Estimates, from a fitted model

Columns: ML-estimated hardness [GPa]; ML-estimated shear modulus [GPa]; ML-estimated Young's modulus [GPa]; ML-estimated Debye temperature [kelvin]
LiHfO1.85S0.15: 9 80 190 430
P6/mmm SrAl₀.₉₃Ga₀.₀₇Ge: 3.3 34.3 80 260
CsBaSmS3: 1.9 22.2 56 220
P21/c Hg2P6: 3.3 24.8 63 230
Mo0.9W0.1Te2: 2.3 28.3 69 200
Co0.96Fe0.0075Cu0.0075Ni0.029SbS0.996: 9 71 170 400
BaCo6: 2.9 40.1 110 290
O1.015Se1.4Mo0.6: 1.6 13.1 33 200
LaTlS2: 1.4 21.0 55 200
Fm-3m CrCoCu: 2.7 79 200 440
Fd3̄m W₂O: 13 112 290 340
Mn₃B₃.₉₂Pd₀.₀₈: 17 140 340 760
W₀.₃Nb₀.₇C: 19 205 490 690
Ta₀.₉₈O₀.₀₂: 1.8 70 190 250
Fe₆W₄Pd₄₃: 3.0 68 190 300
WAu: 3.4 91 240 280